Estimated by a model fitted to DFT

[estimated r2SCAN+rVV10] tetragonal MnGa(001)/cubic HfC(100) interface: work of separation = 2.8 J/m²
[estimated r2SCAN+rVV10] tetragonal WSi2(110)/rhombohedral BiI3(0001) interface (remark: this method failed a lab check: work of separation): work of separation = 1.1 J/m²